# A fitted model's guesses for known or invented materials (not first-principles results)

Calculations on the cubic CsAu(110)/cubic ScAuSn(110) interface with ML-r²SCAN+rVV10 (remark: this method failed a lab check) yield an ideal work of separation (W_sep) of 1.2 J/m^2.

Calculations on the cubic antiperovskite K3OI(100)/orthorhombic Na3AgO2(001) interface with ML-r²SCAN+rVV10 (remark: this method failed a lab check) yield an ideal work of separation (W_sep) of 1.0 J/m^2.